Al8SbAs7 [F-43m], substitutional Cr impurity at the Al site (Cr_Al)
functional: ML-r2SCAN with HSE06 band edges
remark: further charges may be stable
transition level above valence band (+1/0): 0.4 eV

Cu2ZnSiTe2S2 [C2], substitutional Cr impurity at the Cu site (Cr_Cu)
functional: ML-r2SCAN with HSE06 band edges
remark: further charges may be stable
transition level above valence band (+1/0): 0.6 eV

La4AlAu2O10 [C2/c], substitutional Yb impurity at the La site (Yb_La)
functional: ML-r2SCAN with HSE06 band edges
remark: further charges may be stable
transition level above valence band (+1/0): 0.5 eV

MgTi2O2(SbO4)2 [P21/c], Ti on Mg's site
functional: ML-r2SCAN with HSE06 band edges
remark: further charges may be stable
transition level above valence band (+1/0): 3.9 eV

Au3SnP7 [P21/m], H interstitial (H_i)
functional: ML-r2SCAN with HSE06 band edges
remark: further charges may be stable
transition level above valence band (+1/0): 0.4 eV

Cs2Te3 [Cmc21], Sb on Te's site
functional: ML-r2SCAN+rVV10 with HSE06 band edges
remark: further charges may be stable
transition level above valence band (+1/0): 0.2 eV

Y2O(CN2)2 [P-1], F on O's site
functional: ML-r2SCAN with HSE06 band edges
remark: further charges may be stable
transition level above valence band (+1/0): 3.7 eV

Ca2MgGa2P4 [C2/m], Ga on Mg's site
functional: ML-HSE06
remark: further charges may be stable
transition level above valence band (+1/0): 0.9 eV

Zr3Pt2CuIn2Sb [Cm], Sb monovacancy (V_Sb)
functional: ML-HSE06
remark: further charges may be stable
transition level above valence band (+1/0): 0.4 eV

Mg3P2 [Ia-3], Si on P's site
functional: ML-r2SCAN with HSE06 band edges
remark: further charges may be stable
transition level above valence band (+1/0): 0.5 eV

Sr2Al2Hf2O9 [Pbcn], Hf-on-Sr antisite defect (Hf_Sr)
functional: ML-r2SCAN with HSE06 band edges
remark: further charges may be stable
transition level above valence band (+1/0): 5.5 eV

RbLi2VS4 [Ama2], S monovacancy (v_S)
functional: ML-DD-RSH-CAM
remark: further charges may be stable
transition level above valence band (+1/0): 2.7 eV

Bi2Se3 [Pnma], substitutional I impurity at the Se site (I_Se)
functional: ML-DD-RSH-CAM
remark: further charges may be stable
transition level above valence band (+1/0): 1.5 eV

Ga3FeO6 [P31], O self-interstitial (O_i)
functional: ML-r2SCAN with HSE06 band edges
remark: further charges may be stable
transition level above valence band (+1/0): 1.3 eV

CaPbAc2O6 [P21/c], Ac monovacancy (V_Ac)
functional: ML-r2SCAN with HSE06 band edges
remark: further charges may be stable
transition level above valence band (+1/0): 1.2 eV

ZnIn2Se4 [Fddd], In-on-Se antisite defect (In_Se)
functional: ML-r2SCAN+rVV10 with HSE06 band edges
remark: further charges may be stable
transition level above valence band (+1/0): 1.6 eV

Mg4Se3S [Pmn21], S self-interstitial (S_i)
functional: ML-r2SCAN+rVV10 with HSE06 band edges
remark: further charges may be stable
transition level above valence band (+1/0): 0.6 eV

calcium ferrite-type SrIn2O4, substitutional Sn impurity at the In site (Sn_In)
functional: ML-DD-RSH-CAM
remark: further charges may be stable
transition level above valence band (+1/0): 4.6 eV

LaGaCo2S6 [P21/m], Co on Ga's site
functional: ML-HSE06
remark: further charges may be stable
transition level above valence band (+1/0): 0.0 eV

AgHg2InS4 [I-42m], Hg on Ag's site
functional: ML-HSE06
remark: further charges may be stable
transition level above valence band (+1/0): 0.9 eV

La2MgTa2O9 [P2/c], substitutional Mo impurity at the Ta site (Mo_Ta)
functional: ML-DD-RSH-CAM
remark: further charges may be stable
transition level above valence band (+1/0): 3.7 eV

Rb4ThMo4O16 [C2/c], substitutional Sr impurity at the Rb site (Sr_Rb)
functional: ML-r2SCAN with HSE06 band edges
remark: further charges may be stable
transition level above valence band (+1/0): 4.1 eV

WMoSe2S2 [P-6m2], interstitial H
functional: ML-r2SCAN+rVV10 with HSE06 band edges
remark: further charges may be stable
transition level above valence band (+1/0): 1.1 eV

CoPtO3 [R-3], O self-interstitial (O_i)
functional: ML-r2SCAN with HSE06 band edges
remark: further charges may be stable
transition level above valence band (+1/0): 0.6 eV

Cu2In2Te3S [C2], substitutional Mg impurity at the Cu site (Mg_Cu)
functional: ML-DD-RSH-CAM
remark: further charges may be stable
transition level above valence band (+1/0): 1.2 eV

Ag2In2SeS3 [C2], interstitial H
functional: ML-r2SCAN+rVV10 with HSE06 band edges
remark: further charges may be stable
transition level above valence band (+1/0): 1.3 eV

Sn3N4 [Fd-3m], substitutional S impurity at the N site (S_N)
functional: ML-r2SCAN with HSE06 band edges
remark: further charges may be stable
transition level above valence band (+1/0): 1.7 eV

MgSeO3 [Pnma], substitutional Cl impurity at the O site (Cl_O)
functional: ML-HSE06
remark: further charges may be stable
transition level above valence band (+1/0): 2.9 eV

YNbO4 [I41/a], O self-interstitial (O_i)
functional: ML-r2SCAN with HSE06 band edges
remark: further charges may be stable
transition level above valence band (+1/0): 1.0 eV

Cd5OS4 [I-4m2], substitutional In impurity at the Cd site (In_Cd)
functional: ML-HSE06
remark: further charges may be stable
transition level above valence band (+1/0): 1.7 eV

LiTmO2 [R-3m], O monovacancy (V_O)
functional: ML-DD-RSH-CAM
remark: further charges may be stable; 4f levels left out
transition level above valence band (+1/0): 5.4 eV

Sn(SeO3)2 [P21/c], substitutional F impurity at the O site (F_O)
functional: ML-HSE06
remark: further charges may be stable
transition level above valence band (+1/0): 2.6 eV